Surrogate-model predictions

With ML-HSE, we obtain for F on O's site next to interstitial N in HfO2 [Pca21] (remark: shallow levels aren't counted) a charge-state transition level (2+/3+) referenced to the VBM of 1.75 eV.
With estimated HSE, we obtain for a complex of hydrogen incorporated on the silicon sublattice and titanium incorporated on the silicon sublattice (H_Si–Ti_Si) in 4H-SiC (remark: shallow levels aren't counted) a charge-state transition level (3-/2-) referenced to the VBM of 2.49 eV.
With estimated HSE, we obtain for a complex of substitutional selenium and a fluorine interstitial (Se_Si–F_i) in Si (remark: shallow levels aren't counted) a charge-state transition level (0/+) referenced to the VBM of 1.11 eV.
With ML-predicted HSE, we obtain for a complex of carbon incorporated on the aluminum sublattice and tungsten incorporated on the aluminum sublattice (C_Al–W_Al) in sapphire (Al2O3) (remark: shallow levels aren't counted) a charge-state transition level (2-/0) referenced to the VBM of 5.41 eV.
With ML-estimated HSE, we obtain for a complex of fluorine incorporated on the nitrogen sublattice and a potassium interstitial (F_N–K_i) in gallium nitride (GaN) (remark: shallow levels aren't counted) a charge-state transition level (+/3+) referenced to the VBM of 1.99 eV.